ML-r²SCAN gives the β-Ga2O3(-201)/TiIr interface a γ_int of -1.91 J m-2.